| crystal | space group | case | method | remark | result |
|---|---|---|---|---|---|
| a-SiO2/a-HfO2 interface with Li–Ba oxide interlayer (cation ratio 50:50) | - | - | ML-r²SCAN | a learned potential made the glass; this method failed a lab check; the HfO2 is largely crystalline | Vth shift -1.18 V |
| Ge15CoO16 | Cm, #8 | - | ML-HSE06 | - | estimated E_gap 2.6 eV |
| Pd2AuSn2Te2 | P-3m1 | (0001) surface | ML-RPBE | - | OOH adsorption energy (RPBE) 4.5 eV |
| (010)-oriented Al5As3Se3 surface | Pmm2, #25 | - | an ML model of the study of adsorption in HSE06+D4 (starting from r²SCAN's structures) | - | sulfur adsorption energy E_ads at the HSE06-D4 level -0.5 eV |
| Zn0.9375Mg0.0625S0.25Te0.75/Al0.125Ga0.875As0.9375P0.0625 heterojunction, strained to GaAs (001) | - | - | ML-HSE06 + SOC | this method failed a lab check | ΔEc (Al0.125Ga0.875As0.9375P0.0625 relative to Zn0.9375Mg0.0625S0.25Te0.75) -0.4 eV |
| interface between largely disordered BaRu and a-SiO2 | - | - | ML-r²SCAN | a learned potential made the glass; this method failed a lab check | gate electrode EWF 2.8 eV |
| Al4Fe2Cu3Te12 | I41/acd, #142 | - | ML-r²SCAN | - | shear modulus 17 GPa |
| Al3Ca | P63/mmc, #194 | - | ML-r²SCAN | - | room-temperature resistivity 17 μΩ-cm |